# Surrogate-model predictions (not first-principles results)

- Cu1 K1 Pa1 Se3 [Cmcm], Li dopant on a Pa site: ML-r²SCAN with HSE06 band edges (remark: further charges may be stable) acceptor ionization energy (0/-) 0.77 eV
- Ca2MnSe3 [Pnma], Se on Ca's site: ML-r²SCAN+rVV10 with HSE06 band edges (remark: further charges may be stable) acceptor ionization energy (0/-) 1.47 eV
- ordered Hg0.25Cd0.75S [P-43m], Nb dopant on a Hg site: ML-r²SCAN+rVV10 with HSE06 band edges (remark: further charges may be stable) acceptor ionization energy (0/-) 2.12 eV
- As4 Be1 Ge2 Zn1 [I-4], C dopant on an As site: ML-r²SCAN with HSE06 band edges (remark: further charges may be stable) acceptor ionization energy (0/-) 0.01 eV
- B1 Br1 O3 Pb2 [P321], F dopant on an O site: ML-HSE06 (remark: further charges may be stable) acceptor ionization energy (0/-) 3.60 eV
- Bi1 Lu1 O3 [C2/c], Ba dopant on an O site: ML-r²SCAN with HSE06 band edges (remark: further charges may be stable) acceptor ionization energy (0/-) 3.15 eV
- Ba2GaO3F [P4/nmm], Mg on Ga's site: ML-r²SCAN with HSE06 band edges (remark: further charges may be stable) acceptor ionization energy (0/-) 0.71 eV
- H8 K8 Pd3 [C2/m], vacant H site: ML-r²SCAN with HSE06 band edges (remark: further charges may be stable) acceptor ionization energy (0/-) 1.63 eV
- Bi2 O9 Se3 [P21/c], Cl dopant on an O site: ML-HSE06 (remark: further charges may be stable) acceptor ionization energy (0/-) 3.00 eV
- Ba2 Ge1 Se2 Te2 [P21/m], Sb dopant on a Ge site: ML-DD-RSH-CAM (remark: further charges may be stable) acceptor ionization energy (0/-) 1.13 eV
- Ba2 Fe4 O11 Sc2 [C2/c], Ba on the Sc site: ML-DD-RSH-CAM (remark: further charges may be stable) acceptor ionization energy (0/-) 1.50 eV
- Ga3 S4 [P-1], vacant S site: ML-DD-RSH-CAM (remark: further charges may be stable) acceptor ionization energy (0/-) 2.38 eV
- In2 O5 Zn2 [P63/mmc], Zn on the In site: ML-r²SCAN with HSE06 band edges (remark: further charges may be stable) acceptor ionization energy (0/-) 1.01 eV
- Cu2 Si1 Te4 Zn1 [I-42m], vacant Cu site: ML-DD-RSH-CAM (remark: further charges may be stable) acceptor ionization energy (0/-) 0.02 eV
- Hg1 Se3 Zn2 [Cc], Li dopant on a Hg site: ML-r²SCAN+rVV10 with HSE06 band edges (remark: further charges may be stable) acceptor ionization energy (0/-) 0.01 eV
- In2 O5 Sr2 [C2/m], Li dopant on a Sr site: ML-DD-RSH-CAM (remark: further charges may be stable) acceptor ionization energy (0/-) 1.77 eV
- Cd4Te3S [Pmm2], N on S's site: ML-r²SCAN+rVV10 with HSE06 band edges (remark: further charges may be stable) acceptor ionization energy (0/-) 0.03 eV
- Ca1 O4 Y2 [Fd-3m], Ca on the Y site: ML-r²SCAN with HSE06 band edges (remark: further charges may be stable) acceptor ionization energy (0/-) 1.00 eV
- In1 Na1 S3 Zn1 [R3m], S on the Na site: ML-r²SCAN+rVV10 with HSE06 band edges (remark: further charges may be stable) acceptor ionization energy (0/-) 1.40 eV
- Cd1 N2 Si1 [Pna21], Si self-interstitial: ML-HSE06 (remark: further charges may be stable) acceptor ionization energy (0/-) 2.97 eV
- Cd1 K1 Sc1 Te3 [Cmcm], vacant Sc site: ML-HSE06 (remark: further charges may be stable) acceptor ionization energy (0/-) 0.22 eV
- Hf3 N4 [I-43d], Sc dopant on a Hf site: ML-r²SCAN with HSE06 band edges (remark: further charges may be stable) acceptor ionization energy (0/-) 0.00 eV
- As1 Ba1 F1 Zn1 [P4/nmm], K dopant on a Ba site: ML-HSE06 (remark: further charges may be stable) acceptor ionization energy (0/-) 0.03 eV
- B2 Cu1 Ga1 S4 [I-4], Cu on the B site: ML-r²SCAN with HSE06 band edges (remark: further charges may be stable) acceptor ionization energy (0/-) 0.86 eV
- Bi2 Mg2 O5 [P21/m], Cl dopant on an O site: ML-r²SCAN with HSE06 band edges (remark: further charges may be stable) acceptor ionization energy (0/-) 3.04 eV
- Ag1 Ge1 Te4 Y1 [I-4], vacant Te site: ML-DD-RSH-CAM (remark: further charges may be stable) acceptor ionization energy (0/-) 0.92 eV
- CaAl2Te4 [P4/nbm], Ba on Al's site: ML-HSE06 (remark: further charges may be stable) acceptor ionization energy (0/-) 0.40 eV
- B1 Ba4 O12 Re2 [Cm], vacant O site: ML-DD-RSH-CAM (remark: further charges may be stable) acceptor ionization energy (0/-) 2.50 eV
- K1 P1 S6 Te1 [P-31c], P on the Te site: ML-r²SCAN with HSE06 band edges (remark: further charges may be stable) acceptor ionization energy (0/-) 1.12 eV
- O16 Sn7 Ti1 [Immm], In dopant on a Sn site: ML-r²SCAN with HSE06 band edges (remark: further charges may be stable) acceptor ionization energy (0/-) 0.64 eV
- Ag2BeGeSe4 [I-4], P on Se's site: ML-r²SCAN with HSE06 band edges (remark: further charges may be stable) acceptor ionization energy (0/-) 0.75 eV
- Cu1 Ga2 Na1 S3 Se1 [P1], vacant Cu site: ML-DD-RSH-CAM (remark: further charges may be stable) acceptor ionization energy (0/-) 0.55 eV